Ba2CdScTe4 in P2/m
functional: ML-r2SCAN+rVV10
longitudinal sound velocity: 3.5 km s⁻¹

ScThMg2O6 in No. 139
functional: ML-DFT-r2SCAN
longitudinal sound velocity: 6.8 km s⁻¹

Ag2ZnSiTe3S in Cm
functional: ML-DFT-r2SCAN
longitudinal sound velocity: 3.6 km s⁻¹

LaPdAu2 in No. 59
functional: ML-DFT-r2SCAN
longitudinal sound velocity: 3.3 km s⁻¹